Surrogate-model predictions

surrogate HSE06 predicts that the S_O-Cl_i pair in cuprite Cu2O has an association energy for S_O(0) + Cl_i(0) → S_O–Cl_i(0) of 0.23 eV.

ML-predicted HSE06 gives Lu on Hf's site next to Re on Hf's site in polar orthorhombic HfO2 a charge-conserving binding energy for Lu_Hf(-1) + Re_Hf(-4) → Lu_Hf–Re_Hf(-5) of -0.43 eV.

estimated HSE06 gives substitutional Ge on the Zr sublattice next to P on the O site in monoclinic ZrO2 (remark: shallow levels aren't counted) a transition level above valence band (-1/-3) of 4.42 eV.

ML-predicted HSE06 predicts that a N atom at an interstitial site beside Se substituting for P in zinc-blende GaP has a binding energy associated with Se_P(+1) + N_i(-1) → Se_P–N_i(0) of 0.65 eV.

ML-estimated r2SCAN gives substitutional K on the Ge sublattice diffusing with a Ge vacancy in the -1 charge state in Ge (diamond-cubic) a rate-limiting migration barrier of 2.03 eV.

ML-estimated r2SCAN predicts that P_Pt + V_Pt complex in fcc Pt has a long-range migration barrier of 0.6 eV.

estimated HSE06 gives an extra, interstitial F atom beside C substituting for B in cubic BN a binding energy (positive if they attract) (C_B(+1) + F_i(-1) → C_B–F_i(0)) of 1.31 eV.

ML-HSE06 predicts that a complex of K at a site normally held by Al and substitutional Ag on the Al site at nearest-neighbour separation in α-Al2O3 has a charge-conserving binding energy for Ag_Al(-1) + K_Al(-2) → Ag_Al–K_Al(-3) of 0.06 eV.